* Ti6Mn2Mg7BaO24 (Amm2): ML-r²SCAN+U shifted to the HSE06 gap birefringence at long wavelengths 0.071
* Mo3Cr2O12 (Pbcn): ML-r²SCAN+U shifted to the HSE06 gap birefringence at long wavelengths 0.0106
* Ta3TeI7 (P3m1): ML-r²SCAN+rVV10 shifted to the HSE06 gap birefringence at long wavelengths 0.250
* CaCs2At4 (I4/mmm): ML-r²SCAN+rVV10 shifted to the HSE06 gap birefringence at long wavelengths 0.0058
* TiMg2GeN4 (Pmn21): ML-r²SCAN shifted to the HSE06 gap birefringence at long wavelengths 0.097
* Zn2HgRb3F9 (P-3m1): ML-r²SCAN shifted to the HSE06 gap birefringence at long wavelengths 0.0015
* GaMoN2O2 (Fdd2): ML-r²SCAN+U shifted to the HSE06 gap birefringence at long wavelengths 0.32
* MgHgS2 (R-3m): ML-r²SCAN shifted to the HSE06 gap birefringence at long wavelengths 0.50
* Zn7Be7B2O17 (P1): ML-r²SCAN shifted to the HSE06 gap birefringence at long wavelengths 0.0175
* Sr3B2Te6 (C2/m): ML-r²SCAN+rVV10 shifted to the HSE06 gap birefringence at long wavelengths 0.42
* GaO2 (C2/c): ML-r²SCAN shifted to the HSE06 gap birefringence at long wavelengths 0.119
* NaLaAsF (P4/nmm): ML-r²SCAN shifted to the HSE06 gap birefringence at long wavelengths 0.31
* Ti2GeO5 (P-3): ML-r²SCAN+U shifted to the HSE06 gap birefringence at long wavelengths 0.083
* C16H24B2P2 (P-1): ML-r²SCAN+rVV10 shifted to the HSE06 gap birefringence at long wavelengths 0.173
* Cs3RaSr3Ca2F15 (P1): ML-r²SCAN shifted to the HSE06 gap birefringence at long wavelengths 0.0029
* Fr3Bi2ScS6 (C2/m): ML-r²SCAN+rVV10 shifted to the HSE06 gap birefringence at long wavelengths 0.185